Estimates, from a fitted model

Columns: ML-estimated forbidden gap [electron volts]; ML-estimated Young modulus [GPa]; ML-estimated average atomic volume [Å³]; ML-estimated linear thermal expansion coefficient [10⁻⁶/K]; ML-estimated formation enthalpy [eV per atom]
Cs2LiBiCl6 3.47, 26, 30.3, 34.9, -1.77
cubic Hg5S8Fe2 [F-43m] 1.27, 46, 23.2, 11.2, -0.34
CsNaZrTe3 1.00, 26, 36.7, 27.1, -1.16
SrMnSi2HgO7 3.19, 100, 13.35, 8.7, -2.61
monoclinic SbCrO4F [C2/m] 2.23, 120, 12.58, 8.4, -1.97
K2CaZnP2 1.72, 51, 26.0, 20.7, -0.78
CdSi2Se2O9 5.14, 90, 13.14, 11.4, -1.89
In0.9Al0.1As0.1P0.9 1.48, 80, 25.1, 5.1, -0.38
AlCu0.97Rb0.03Se2 2.70, 74, 21.7, 8.6, -0.80
Mg0.81Sn0.19O 4.02, 200, 11.10, 11.1, -2.69
HfK2PbS4 1.93, 57, 25.9, 19.2, -1.43
LuZnPO 2.01, 160, 16.02, 10.2, -2.05
RbInTe2 1.88, 27, 36.9, 25.9, -0.81
K2Cd2PdCl8 2.44, 23, 26.7, 28.8, -1.46
K2SrGeS4 3.76, 35, 26.2, 25.3, -1.46
La5Te4.8Se0.2O17.05 3.75, 80, 16.15, 12.7, -2.49
SrFe2Sb2 0.11, 64, 22.6, 17.2, -0.42
Ba1.724H2.447Cl0.94I0.06 3.18, 47, 21.4, 20.4, -1.31
CsPCaS4 3.82, 28, 27.5, 21.3, -1.37
Al5GePb4S12 2.44, 45, 23.5, 12.2, -0.95
CsZn2Dy3O7 4.31, 140, 14.83, 10.2, -2.99
FeGe3Te3.8Se0.2 0.50, 61, 25.2, 15.4, -0.17
RbIn0.68Al0.32Se2 2.60, 26, 32.0, 22.8, -1.15
Sr2TeRuO6 1.21, 110, 13.97, 11.4, -2.14